Output of a DFT surrogate (not simulated directly)

formula & symmetry & system & functional & surface energy [J/m²] \\
\hline
LiAc2RuO6 & C2/m, monoclinic & (110) surface plane & ML-r2SCAN & 1.08 \\
Sc3As2S & Immm & (121) surface & ML-r2SCAN+rVV10 & 0.89 \\
La11Sn4 & P4_2/mnm, tetragonal & (210) surface plane & ML-r2SCAN & 0.87 \\
CeGeTe4 & Imm2, orthorhombic & (010) surface plane & ML-r2SCAN+rVV10 & 0.25 \\
YMg2Sc3Fe2AsN5 & Cmcm, orthorhombic & (130) surface plane & ML-r2SCAN & 1.25 \\
Ti5Pd5Cu2 & C2/m, monoclinic & (011) surface plane & ML-r2SCAN & 1.92 \\
In2AuSi3 & Fmmm, orthorhombic & (012) surface plane & ML-r2SCAN & 0.64 \\
Pd4Tl3 & C2/c, monoclinic & (20-1) surface plane & ML-RPBE & 0.53 \\